compound; symmetry; theory; conduction spin splitting [meV]
orthorhombic CaYCuS3; Cmcm; ML-r2SCAN+SOC; 0.0